Estimates for ideal, clean interfaces

Task: estimate the surrogate r2SCAN+rVV10 result for the orthorhombic NiSi(001)/orthorhombic BaZnOS(110) interface (remark: this method failed a lab check: work of separation).
Answer: ideal work of separation (W_sep) 1.92 J m-2

Q: What does surrogate r2SCAN+rVV10 give for Ce(001) on HfO2(110) (polar orthorhombic hafnia structure) (remark: this method failed a lab check: a work of adhesion's change between two substrates)?
A: The separation work is 1.97 J m-2.

Q: What does surrogate r2SCAN+rVV10 give for the bcc Mo(100)/tetragonal WSi2(101) interface?
A: The ideal work of separation (W_sep) is 4.55 J m-2.

Q: What does surrogate r2SCAN+rVV10 give for the trigonal CaMg2N2(10-11)/ε-ZnO2H2(101) interface?
A: The ideal work of separation (W_sep) is 0.84 J m-2.

Task: estimate the surrogate r2SCAN+rVV10 result for the orthorhombic PdGe(011)/rhombohedral RbSmS2(0001) interface (remark: this method failed a lab check: work of separation).
Answer: ideal work of separation (W_sep) 0.31 J m-2

Q: What does surrogate r2SCAN+rVV10 give for the orthorhombic CaCl2(100)/tetragonal SnO2(110) interface?
A: The ideal work of separation (W_sep) is 1.16 J m-2.

Task: estimate the surrogate r2SCAN+rVV10 result for the fluorite-structured CeO2(110)/Rh(111) interface (remark: this method failed a lab check: a work of adhesion's change between two substrates).
Answer: separation work 1.64 J m-2

Task: estimate the surrogate r2SCAN+rVV10 result for Fddd TiSi2(111) on P6/mmm NbAu2(11-20).
Answer: ideal work of separation (W_sep) 2.99 J m-2

Q: What does surrogate r2SCAN+rVV10 give for the hexagonal WB2(0001)/rhombohedral Sr3P2O8(01-15) interface (remark: this method failed a lab check: work of separation)?
A: The ideal work of separation (W_sep) is 1.31 J m-2.

Task: estimate the surrogate r2SCAN+rVV10 result for the Sr-terminated orthorhombic perovskite-structured SrHfO3(101)/Ba(110) interface (remark: this method failed a lab check: a work of adhesion's change between two substrates).
Answer: separation work 0.87 J m-2

Q: What does surrogate r2SCAN+rVV10 give for the CsCl-type ThTe(111)/tetragonal CuInSe2(101) interface (remark: this method failed a lab check: work of separation)?
A: The ideal work of separation (W_sep) is 2.4 J m-2.

Task: estimate the surrogate r2SCAN+rVV10 result for the fcc Al(100)/antifluorite K2Te(111) interface (remark: this method failed a lab check: work of separation).
Answer: ideal work of separation (W_sep) 0.27 J m-2

Task: estimate the surrogate r2SCAN+rVV10 result for the MnP-structured IrSi(011)/Cd(0001) interface (remark: this method has passed no lab check, and failed one on pairs that react).
Answer: separation work 1.71 J m-2

Task: estimate the surrogate r2SCAN+rVV10 result for I-42d MgGeP2(100) on P-3m1 CaI2(0001).
Answer: ideal work of separation (W_sep) 0.16 J m-2

Q: What does surrogate r2SCAN+rVV10 give for the MoSi2-type TaNi2(001)/tetragonal BaHfN2(001) interface (remark: this method failed a lab check: work of separation)?
A: The ideal work of separation (W_sep) is 1.02 J m-2.

Q: What does surrogate r2SCAN+rVV10 give for the D03 Fe3Al(100)/L12 NbRh3(100) interface?
A: The ideal work of separation (W_sep) is 4.28 J m-2.